Cs$_3$AgGeCl$_7$F$_2$ (#2)
functional: ML-r2SCAN+rVV10
E$_f$: -1.82 eV per atom

β-Al$_{0.75}$In$_{0.5}$Ga$_{0.75}$O$_3$/β-(In$_x$Ga$_{1-x}$)$_2$O$_3$ (x = 0.125), pseudomorphic on β-Al$_{0.25}$In$_{0.25}$Ga$_{1.5}$O$_3$($\bar{2}$01)
functional: an ML model of a dielectric-dependent hybrid with spin–orbit coupling
remark: this method failed a lab check
VBO (β-Al$_{0.75}$In$_{0.5}$Ga$_{0.75}$O$_3$ − β-In$_{0.25}$Ga$_{1.75}$O$_3$): 0.13 eV